Estimated by a model fitted to DFT

estimated HSE06 run on monoclinic hafnium oxide (P2_1/c), complex formed by a scandium-for-hafnium substitution and a chromium interstitial defect (Sc_Hf–Cr_i) finished: binding energy (positive if they attract) (Fermi level at the conduction band's bottom) = -0.2 eV